{"compound": "PdPt3Bi4", "space_group": "P2_13, No. 198", "method": "ML-r2SCAN", "plasma energy ħω_p [eV]": 3.84}
{"compound": "CoRh2Ir", "space_group": "Cm", "method": "ML-r2SCAN", "plasma energy ħω_p [eV]": 4.92}
{"compound": "Y2Ni2Ge", "space_group": "C2/c", "method": "ML-r2SCAN, from the Fermi surface", "⟨ω_p⟩ [eV]": 2.46}
{"compound": "NiCu3Pt2", "space_group": "P2_1/m, No. 11", "method": "ML-r2SCAN", "plasma energy ħω_p [eV]": 4.73}
{"compound": "Sr6CoCuS", "space_group": "R-3, No. 148", "method": "ML-r2SCAN", "plasma energy ħω_p [eV]": 1.52}
{"compound": "Nb3Mn8Ge", "space_group": "Cm, No. 8", "method": "ML-r2SCAN", "plasma energy ħω_p [eV]": 1.29}
{"compound": "Ag2Mn2F7", "space_group": "I4_1/amd, No. 141", "method": "ML-r2SCAN+U", "plasma energy ħω_p [eV]": 0.86}
{"compound": "Ta3CoB5", "space_group": "P-31m, No. 162", "method": "ML-r2SCAN", "plasma energy ħω_p [eV]": 3.55}